Estimates, from a fitted model

For each compound: ML-estimated energy of formation [eV/atom]; ML-estimated thermal conductivity [W/m·K]; ML-estimated atomic volume [Å³]; ML-estimated Vickers hardness H_V [GPa]; ML-estimated highest phonon frequency ω_max [meV]
NbAl$_{0.8}$Cu$_{1.2}$ is -0.27 18 14.64 8.8 47
Be$_{0.14}$Zn$_{0.86}$O is -1.98 12 11.26 5.8 89
Ce$_{2}$W$_{2}$O$_{9}$ is -2.99 2.3 13.46 7.1 110
Ce$_{3}$SiC$_{4}$ is -0.49 4.2 16.27 10.1 120
Na$_{3}$PSe$_{3}$ is -0.94 0.9 25.0 1.22 47
ZnCu$_{2}$S$_{2}$ is -0.53 1.3 16.25 2.00 42
FeC$_{3}$O$_{3}$ (space group P2$_{1}$/c) is -0.77 5.7 14.59 4.20 250
H$_{4}$I$_{2}$O$_{8}$Pd is -0.63 1.4 12.28 1.94 270
Ca$_{2}$IN (space group R-3m) is -1.41 2.8 22.8 3.67 52
Ba3Ho4Zr3O15 is -3.76 2.2 14.81 8.8 90
Hf$_{3}$Al$_{2}$ is -0.40 16 19.58 7.5 54
AsPb is -0.11 22 25.8 1.02 11
SiPt$_{3}$ is -0.59 5.4 14.41 4.59 45
Gd3O4 is -3.76 3.3 15.37 7.1 68
corundum-type Co$_{2}$O$_{3}$ is -1.27 18 8.81 16.7 83
Cs$_{2}$AgHoCl$_{6}$ is -2.19 0.47 30.3 0.89 36
Sr$_{4}$Mg$_{2}$Sn$_{2}$GeO$_{12}$ is -2.78 3.1 12.60 9.2 97
GdIO is -2.96 2.7 24.6 3.09 60
Cr3Hg3Pb2S14 is -0.45 0.8 23.2 1.76 58
HfCd$_{2}$O$_{4}$ is -2.40 3.2 12.68 7.0 79
MnCu$_{5}$ is 0.01 76 12.44 2.77 32
HB$_{2}$ is -0.02 24 8.75 11.3 330
Be$_{2}$IrO$_{4}$ is -2.07 13 8.93 16.3 120
BiOBr0.86I0.14 is -1.15 0.9 21.5 1.33 61
Ca$_{3}$Be$_{2}$O$_{5}$ is -3.22 6.4 11.74 7.0 110
V$_{0.75}$Mo$_{0.25}$O$_{2}$ is -2.39 3.6 10.32 10.9 99
Fe1 In5 Nd1 S10 is -0.94 1.0 22.2 2.95 44
NaK2N (space group I-4) is 0.16 2.3 29.1 1.00 42
K$_{2}$CdCl$_{4}$ (space group P4/mmm) is -1.91 1.2 29.1 0.353 31
CsInMo$_{2}$O$_{8}$ (space group Pnma) is -2.06 2.2 19.20 3.16 120
AgAsS$_{3}$ is -0.13 0.75 21.7 0.99 53
CsInO2 is -1.77 3.0 19.82 3.28 72